Surrogate-model predictions

Formula	Functional	Remark	Work of separation [J/m²]
Mo2C(111)/Sr(10-10) interface	ML-predicted r²SCAN+rVV10	-	2.26
MoSi2(101)/BeSe(110) interface	ML-predicted r²SCAN+rVV10	this method failed a lab check: work of separation	0.83
PrMg2(111)/YbIn(111) interface	ML-predicted r²SCAN+rVV10	-	1.99
Au(111)–MoO3(100) interface	ML-predicted r²SCAN+rVV10	this method failed a lab check: a work of adhesion's change between two substrates	0.45
SrNbO3(100)/ZrGeTe4(010) interface	ML-predicted r²SCAN+rVV10	this method failed a lab check: work of separation	1.31
IrO2(110)/RuIn3(001) interface	ML-predicted r²SCAN+rVV10	this method failed a lab check: work of separation	2.08
Al3Sc(111)–N-terminated Ti3AlN(001) interface	ML-predicted r²SCAN+rVV10	this method has passed no lab check, and failed one on pairs that react	2.46
ScPt(111)/Pt(111) interface	ML-predicted r²SCAN+rVV10	-	4.02
Pd(110)/NaTmS2(10-14) interface	ML-predicted r²SCAN+rVV10	this method failed a lab check: work of separation	1.91
AlB2-type YSi2(10-10)/NdB3O6(10-1) interface	ML-predicted r²SCAN+rVV10	this method failed a lab check: work of separation	0.44
P-3m1 Sb2Te(0001) on Pm-3m RuAl(111)	ML-predicted r²SCAN+rVV10	-	3.42
Fm-3m Ar(111) on Pnma SrCaSi(001)	ML-predicted r²SCAN+rVV10	-	0.14
Nb3Te(100)/Ru4Si3(001) interface	ML-predicted r²SCAN+rVV10	-	4.32
P63/mmc Hf(10-10) on I41/amd YSi2(001)	ML-predicted r²SCAN+rVV10	-	3.28
SrHg(110)/Zr3Te(100) interface	ML-predicted r²SCAN+rVV10	-	1.75
Pd2Si(11-21)/Ta2N(11-2-1) interface	ML-predicted r²SCAN+rVV10	-	3.6
CoSi(111)/Sc2O2S(0001) interface	ML-predicted r²SCAN+rVV10	this method failed a lab check: work of separation	2.01
YZn(100)/Pd3Te2(010) interface	ML-predicted r²SCAN+rVV10	-	3.37
P63/mmc PtSb(10-10) on R-3m NaN3(01-12)	ML-predicted r²SCAN+rVV10	this method failed a lab check: work of separation	0.26
MoP(0001)/YPt2(111) interface	ML-predicted r²SCAN+rVV10	-	4.32
NiSb(0001)/Nb(111) interface	ML-predicted r²SCAN+rVV10	-	3.7
Mo5Si3(100)/NaHF2(01-12) interface	ML-predicted r²SCAN+rVV10	this method failed a lab check: work of separation	0.81
I4/m Hf5Te4(110) on P-43m Cu3VS4(100)	ML-predicted r²SCAN+rVV10	this method failed a lab check: work of separation	1.09
TiAl(101) on Ta2O5(110) (B-type pentoxide structure)	ML-predicted r²SCAN+rVV10	this method failed a lab check: a work of adhesion's change between two substrates	1.65
CaTiO3(010)/ZnAl2Se4(001) interface	ML-predicted r²SCAN+rVV10	-	1.19
TbAs(100)/Ag3PO4(100) interface	ML-predicted r²SCAN+rVV10	this method failed a lab check: work of separation	1.7
I41/amd Mo2N(001) on P4/nmm NaMgAs(001)	ML-predicted r²SCAN+rVV10	this method failed a lab check: work of separation	0.86
Fm-3m YH2(110) on P-31m PbSb2O6(10-11)	ML-predicted r²SCAN+rVV10	this method failed a lab check: work of separation	2.57
Fm-3m Cu(111) on Pm-3n Cr3Si(100)	ML-predicted r²SCAN+rVV10	-	3.7
Sb2Te(0001)/Hf3Ge2(100) interface	ML-predicted r²SCAN+rVV10	-	1.89
WC(10-11)/SrAgP(0001) interface	ML-predicted r²SCAN+rVV10	this method failed a lab check: work of separation	2.21
P4/mmm FePt(100) on Fm-3m RbCl(110)	ML-predicted r²SCAN+rVV10	this method failed a lab check: work of separation	0.67